Machine-learning estimates, not calculations

At the surrogate HSE06 level, a nearest-neighbor Ca_Hf–Ta_Hf pair in hafnium dioxide [Pca21] (remark: shallow levels aren't counted) shows a transition level above valence band (+1/-1) of 1.03 eV.